Values estimated by a neural network (not first-principles results).

We ran ML-HSE06 on a (20-1)-oriented surface of Ca2Al5F19 (calcium aluminum fluoride) [C2/m] (from the bulk band edges) and found that its ionisation energy is 11.46 eV. When a (101)-oriented surface of Pa-Pt-Ga-Bi compound Pa2Pt2GaBi [I-42d] (from the bulk band edges) is calculated with ML-r2SCAN, the ionisation energy is 4.07 eV. We ran ML-HSE06 on a palladium chloride(102) slab [P4_2/mnm] (from the bulk band edges) and found that its ionisation energy is 7.52 eV. When an Y2Ca(SO4)2(TeO3)2(110) slab [P-1] (from the bulk band edges) is calculated with ML-r2SCAN, the ionisation energy is 7.45 eV. We ran ML-HSE06 on the (010) surface of MnY2BiO8 [Cmmm] (from the bulk band edges) and found that its ionisation energy is 7.48 eV. When a (101)-oriented surface of Sr3Al4O9 (strontium aluminum oxide) [P-1] (from the bulk band edges) is calculated with ML-HSE06, the ionisation energy is 6.65 eV. When the (110) surface of LaTeAuS2O4 [I-42d] (from the bulk band edges) is calculated with ML-HSE06, the ionisation energy is 6.28 eV. When a (101)-oriented surface of RbSrSb (rubidium strontium antimonide) [Pnma] (from the bulk band edges) is calculated with ML-HSE06, the ionisation energy is 3.06 eV.